Surrogate-model predictions for possibly hypothetical materials

crystal & symmetry & system & theory & remark & result \\
\hline
Si₂PoO₆(100) slab & Pnma, orthorhombic & - & ML-r²SCAN & - & ionization potential 7.05 eV \\
Ca₇Er₂Cu₆P₇ & Amm2, orthorhombic & - & ML-r²SCAN & - & ΔH_f -1.03 eV per atom \\
Au₅Bi₂(201̄) slab & C2/m, monoclinic & - & ML-r²SCAN & - & work function Φ 4.40 eV \\
Ni5PdTe8 & F-43m & - & ML-r²SCAN & - & Drude plasma energy ħΩ_p 3.55 eV \\
YScZrO₅ & P4mm, tetragonal & neutral zirconium vacancy defect (Vac_Zr), in the zirconium-rich limit & ML-r²SCAN & - & formation energy E_f 14.96 eV \\
Zn₂BaMoO₆ & P2₁/c, monoclinic & fluorine incorporated on the oxygen sublattice (F_O) & ML-r2SCAN with HSE06 band edges & further charges may be stable & charge-state transition level (+1/0) referenced to the VBM 2.98 eV \\
Zn₂Ge₃O₈ & P3̄, trigonal & antimony incorporated on the germanium sublattice (Sb_Ge) & ML-r2SCAN with HSE06 band edges & further charges may be stable & charge-state transition level (0/-1) referenced to the VBM 4.12 eV \\
Ca₃Ga₂As₄ & C2/c, monoclinic & calcium vacancy (Vac_Ca) diffusion, ion charge: 2, path: the easiest & ML-HSE06 on a learned potential's paths & - & migration energy ΔE_m 0.87 eV \\
HfTe2 & P-3 & - & ML-PBEsol + SOC & - & intrinsic resistivity at 300 K 68 μΩ·cm \\
Y₆AsS₅ & Cmc2₁, orthorhombic & neutral yttrium vacancy defect (Vac_Y), in the yttrium-rich limit & ML-r²SCAN & - & formation energy E_f 1.11 eV \\
thallium in silver at 400 K & - & - & ML-r²SCAN & - & free energy of grain boundary segregation -0.28 eV \\
Pd(100)/Sb₂Te₃ monolayer & - & - & ML-r2SCAN+rVV10 with HSE06 band edges & this method failed a lab check & Φ_Bn 0.03 eV \\
SrCa₅O₆ & C2/m, monoclinic & lithium incorporated on the strontium sublattice (Li_Sr) & ML-r2SCAN with HSE06 band edges & further charges may be stable & charge-state transition level (0/-1) referenced to the VBM 0.87 eV \\
a-Al–Co–H (56 at.% Al, 20 at.% Co and 24 at.% H, ρ = 1.954 g/cm³) & - & - & ML-r2SCAN+rVV10 & a learned potential made the glass & formation energy per atom (E_form) -0.03 eV per atom \\
KTlSnF₆ & P3̄1c, trigonal & - & ML-HSE06 & - & ε_∞ 2.17 \\
Zr & P63/mmc & dilute Sc solute & ML-r²SCAN & - & heat of solution ΔH_sol from the pure element -0.02 eV \\
WNi4Pd & F-43m & - & ML-r²SCAN & - & bulk modulus B_0 262 GPa \\
La₂Zr₂O₇(110)/rhombohedral Al₂O₃(0001) & - & - & ML-r2SCAN+rVV10 & this method failed a lab check & work of separation 1.49 J m-2 \\
CaBrF₅(001) slab & P2₁/m, monoclinic & - & ML-r²SCAN & - & ionization potential 8.32 eV \\
BaAgSb(112̄0)/Ni₃Sn₄(201̄), coincidence cell 2 & - & - & ML-r2SCAN+rVV10 & this method failed a lab check & work of separation 1.36 J m-2 \\
Y₈AuIn₇O₂₄ & P1̄, triclinic & - & ML-HSE06 & - & ε_∞ 4.24 \\
Pr₂VO₄(PO₄) & I4̄m2, tetragonal & (100) face & an ML model of the study of adsorption in HSE06+D4 (starting from r2SCAN's structures) & - & OH adsorption energy (HSE06+D4) 2.15 eV \\
BeSn₆GeS₈ & C2, monoclinic & - & ML-r2SCAN+rVV10 & - & ΔH_f -0.48 eV per atom \\
a-Si:H (35 at.% H, ρ = 1.951 g/cm³) & - & - & ML-r2SCAN+rVV10 & a learned potential made the glass & formation energy per atom (E_form) 0.20 eV per atom \\
CdP₂(100) with a HgI₂(001) overlayer & - & - & ML-r2SCAN+rVV10 with HSE06 band edges & - & VBO (film − the substrate) -1.28 eV \\
PdPtGe2 & Pmc21 & (011) surface & ML-r²SCAN & - & surface energy γ 1.10 J m-2 \\
CaMgBi₂ & I4/mmm, tetragonal & - & ML-r2SCAN+rVV10 & - & ΔH_f -0.63 eV per atom \\
ScCoC & F-43m & (111) surface & ML-r²SCAN & - & surface energy γ 1.80 J m-2 \\
Mg₈VO₉(011̄2) slab & P3̄m1, trigonal & - & an ML model of the study of adsorption in HSE06+D4 (starting from r2SCAN's structures) & - & H adsorption energy (HSE06+D4) 0.08 eV \\
Y3Ni5As4Rh4Au3 & P1 & (010) surface & ML-r²SCAN & - & Cl adsorption energy (r2SCAN) -2.06 eV \\
NiS(101̄1)/CuInS₂(110) & - & - & ML-r2SCAN+rVV10 & this method failed a lab check & work of separation 0.81 J m-2 \\
MgMn₂O₂ & R3̄m, rhombohedral & - & ML-r²SCAN & - & Drude plasma energy ħΩ_p 2.47 eV \\